Surrogate-model predictions

{"compound": "zinc-blende SiC", "system": "hydrogen interstitial adjacent to the vanadium interstitial", "method": "estimated HSE06", "binding energy of the complex (H_i^{1-} + vanadium_i^{1+} → (H_i-vanadium_i)^{0}, positive = bound) [eV]": 1.6}
{"compound": "diamond cubic Si", "space_group": "Fd-3m", "system": "silver–copper defect pair (Ag_Si–Cu_i)", "method": "ML-HSE06", "binding energy of the complex (neutral defects, positive = bound) [eV]": 1.23}
{"compound": "α-SnO", "space_group": "P4/nmm", "system": "carbon–carbon defect pair (C_Sn–C_i)", "method": "ML-predicted HSE06", "binding energy of the complex (C_Sn^{0} + C_i^{0} → (C_Sn-C_i)^{0}, positive = bound) [eV]": 2.05}
{"compound": "baddeleyite-type HfO2", "system": "hafnium-site potassium adjacent to the vanadium interstitial", "method": "estimated HSE06", "binding energy of the complex (Fermi level at the host's own trapped hole's level, positive = bound) [eV]": -0.44}
{"compound": "HfZrO4", "space_group": "Pc", "system": "carbon–phosphorus defect pair (CO–PHf), ordered alloy phase", "method": "surrogate HSE06", "binding energy of the complex (C_O^{2-} + P_Hf^{3-} → (C_O-P_Hf)^{5-}, positive = bound) [eV]": 0.04}
{"compound": "wurtzite GaN", "space_group": "P63mc", "system": "In on Ga's site next to Sb on Ga's site", "method": "ML-HSE06", "binding energy of the complex (In_Ga^{0} + Sb_Ga^{2+} → (In_Ga-Sb_Ga)^{2+}, positive = bound) [eV]": -0.01}
{"compound": "InGaZnO4", "space_group": "P2/m", "system": "aluminum–strontium defect pair (AlZn–SrGa), ordered alloy phase", "method": "ML-HSE06", "binding energy of the complex (neutral defects, positive = bound) [eV]": 2.73}
{"compound": "alpha-Al2O3", "space_group": "R-3c", "system": "calcium–fluorine defect pair (CaAl–FO)", "method": "surrogate HSE06", "binding energy of the complex (p-type limit, E_F = E_v, positive = bound) [eV]": 0.02}
{"compound": "cubic diamond (C)", "system": "substitutional vanadium adjacent to substitutional zinc", "method": "ML-estimated HSE06", "binding energy of the complex (p-type limit, E_F = E_v, positive = bound) [eV]": 2.84}
{"compound": "m-ZrO2", "system": "magnesium–nitrogen defect pair (Mg_Zr–N_i)", "method": "ML-estimated HSE06", "binding energy of the complex (Mg_Zr^{2-} + N_i^{2-} → (Mg_Zr-N_i)^{4-}, positive = bound) [eV]": -0.62}
{"compound": "β-Si3N4", "space_group": "P63/m", "system": "C on Si's site next to Ga on Si's site", "method": "ML-HSE06", "binding energy of the complex (C_Si^{1+} + Ga_Si^{0} → (C_Si-Ga_Si)^{1+}, positive = bound) [eV]": 0.61}
{"compound": "diamond-cubic Ge", "system": "tellurium–lithium defect pair (Te_Ge–Li_i)", "method": "ML-HSE06", "binding energy of the complex (neutral defects, positive = bound) [eV]": 0.06}
{"compound": "rock-salt MgO", "system": "boron–zirconium defect pair (BMg–ZrMg)", "method": "ML-HSE06", "binding energy of the complex (B_Mg^{1+} + Zr_Mg^{0} → (B_Mg-Zr_Mg)^{1+}, positive = bound) [eV]": 1.48}
{"compound": "2H-AlN", "system": "lanthanum–cobalt defect pair (La_Al–Co_i)", "method": "surrogate HSE06", "binding energy of the complex (La_Al^{0} + Co_i^{2+} → (La_Al-Co_i)^{2+}, positive = bound) [eV]": 0.38}
{"compound": "low quartz (SiO2)", "system": "nitrogen–selenium defect pair (NO–SeO)", "method": "ML-predicted HSE06", "binding energy of the complex (neutral defects, positive = bound) [eV]": 0.36}
{"compound": "hexagonal La2O3", "system": "sodium–zinc defect pair (NaLa–ZnLa)", "method": "ML-estimated HSE06", "binding energy of the complex (n-type limit, E_F = E_c, positive = bound) [eV]": -0.47}
{"compound": "zinc-blende ZnS", "space_group": "F-43m", "system": "Cd on Zn's site next to Na on Zn's site", "method": "ML-HSE06", "binding energy of the complex (Cd_Zn^{0} + Na_Zn^{1-} → (Cd_Zn-Na_Zn)^{1-}, positive = bound) [eV]": 0.01}
{"compound": "bixbyite In2O3", "system": "hafnium–phosphorus defect pair (HfIn–PO)", "method": "ML-estimated HSE06", "binding energy of the complex (Fermi level at the host's own trapped hole's level, positive = bound) [eV]": -1.62}
{"compound": "bixbyite Y2O3", "system": "scandium–titanium defect pair (ScY–TiY)", "method": "surrogate HSE06", "binding energy of the complex (Sc_Y^{1+} + Ti_Y^{1+} → (Sc_Y-Ti_Y)^{2+}, positive = bound) [eV]": 0.09}
{"compound": "zinc-blende SiGe", "space_group": "F-43m", "system": "vacancy–iron defect pair (v_Ge–Fe_i), ordered alloy phase", "method": "ML-predicted HSE06", "binding energy of the complex (v_Ge^{2-} + Fe_i^{0} → (v_Ge-Fe_i)^{2-}, positive = bound) [eV]": 2.03}
{"compound": "quartz-type GeO2", "system": "carbon–yttrium defect pair (CO–YGe)", "method": "ML-predicted HSE06", "binding energy of the complex (C_O^{2-} + Y_Ge^{1-} → (C_O-Y_Ge)^{3-}, positive = bound) [eV]": -1.36}
{"compound": "zinc-blende BN", "system": "carbon–silicon defect pair (CN–SiB)", "method": "ML-HSE06", "binding energy of the complex (C_N^{1-} + Si_B^{1+} → (C_N-Si_B)^{0}, positive = bound) [eV]": 1.02}
{"compound": "monoclinic Ga2O3", "system": "germanium–zinc defect pair (GeGa–ZnGa)", "method": "surrogate HSE06", "binding energy of the complex (Ge_Ga^{1+} + Zn_Ga^{1+} → (Ge_Ga-Zn_Ga)^{2+}, positive = bound) [eV]": -0.19}
{"compound": "zinc-blende GaAs", "space_group": "F-43m", "system": "P on Ga's site next to Ti on Ga's site", "method": "ML-HSE06", "binding energy of the complex (P_Ga^{2+} + Ti_Ga^{0} → (P_Ga-Ti_Ga)^{2+}, positive = bound) [eV]": 0.07}
{"compound": "2H-MoS2", "space_group": "P63/mmc", "system": "Cu on Mo's site next to Nb on Mo's site", "method": "ML-estimated HSE06", "binding energy of the complex (Cu_Mo^{0} + Nb_Mo^{1-} + h⁺ → (Cu_Mo-Nb_Mo)^{0}, positive = bound) [eV]": 0.28}
{"compound": "CuAu-I ordered InGaAs2", "space_group": "P-4m2", "system": "lithium–silicon defect pair (LiIn–SiIn), ordered alloy phase", "method": "ML-HSE06", "binding energy of the complex (E_F = E_v + E_g/2, positive = bound) [eV]": 0.56}
{"compound": "Si2N2O", "space_group": "Cmc21", "system": "Ca on Si's site next to a vacancy of Si", "method": "surrogate HSE06", "binding energy of the complex (Ca_Si^{2-} + v_Si^{3-} → (Ca_Si-v_Si)^{5-}, positive = bound) [eV]": -1.48}
{"compound": "rhombohedral LaAlO3", "space_group": "R-3c", "system": "Ge on Al's site next to Ta on Al's site", "method": "ML-HSE06", "binding energy of the complex (Ge_Al^{1+} + Ta_Al^{2+} → (Ge_Al-Ta_Al)^{3+}, positive = bound) [eV]": -0.17}
{"compound": "wurtzite ZnO", "system": "fluorine–lanthanum defect pair (FO–LaZn)", "method": "ML-HSE06", "binding energy of the complex (F_O^{1+} + La_Zn^{1+} → (F_O-La_Zn)^{2+}, positive = bound) [eV]": -0.45}
{"compound": "rutile TiO2", "space_group": "P42/mnm", "system": "chlorine–nitrogen defect pair (Cl_O–N_i)", "method": "ML-HSE06", "binding energy of the complex (Cl_O^{1+} + N_i^{0} → (Cl_O-N_i)^{1+}, positive = bound) [eV]": -0.15}
{"compound": "zinc-blende InP", "space_group": "F-43m", "system": "Ca on In's site next to O on P's site", "method": "ML-HSE06", "binding energy of the complex (Ca_In^{1-} + O_P^{1+} → (Ca_In-O_P)^{0}, positive = bound) [eV]": 1.19}
{"compound": "2H-WS2", "space_group": "P63/mmc", "system": "arsenic–lithium defect pair (AsS–LiW)", "method": "ML-predicted HSE06", "binding energy of the complex (neutral defects, positive = bound) [eV]": 1.34}